# Output of a DFT surrogate for known or invented materials

* Hg₃HfSe₂Cl₆ in No. 14: ML-r2SCAN+rVV10 bulk modulus 24 GPa
* Zr₅TaC₂N₄ in No. 148: ML-r²SCAN bulk modulus 265 GPa
* Mn₃FeCo₈O₁₆ in No. 8: ML-r2SCAN+U bulk modulus 196 GPa
* BaSr₃Ag in No. 221: ML-r²SCAN bulk modulus 16 GPa
* BaPt₄B₄ in No. 139: ML-r²SCAN bulk modulus 164 GPa
* Rb2Sb4O7 in C2/c: ML-r2SCAN+rVV10 bulk modulus 19 GPa
* Hf7Ta7VPd in C2/m: ML-r²SCAN bulk modulus 145 GPa
* CaAgAsO4 in Cmcm: ML-r²SCAN bulk modulus 91 GPa
* Ti₃CrC₄ in No. 65: ML-r²SCAN bulk modulus 269 GPa
* Y₆B₃₀PtAu₂ in No. 38: ML-r²SCAN bulk modulus 177 GPa
* Sn₂Ag in No. 139: ML-r²SCAN bulk modulus 59 GPa
* Ba₃Lu₂Nb₆Sn₂O₂₅ in No. 148: ML-r²SCAN bulk modulus 113 GPa
* BaCaPd₂Sc₂ in No. 164: ML-r²SCAN bulk modulus 40 GPa
* YTa₆In₆ in No. 191: ML-r²SCAN bulk modulus 127 GPa
* Ra₃CoAl₄O₁₀ in No. 111: ML-r2SCAN+U bulk modulus 93 GPa
* Sn₁₄RuPt₇Rh₅ in No. 139: ML-r²SCAN bulk modulus 145 GPa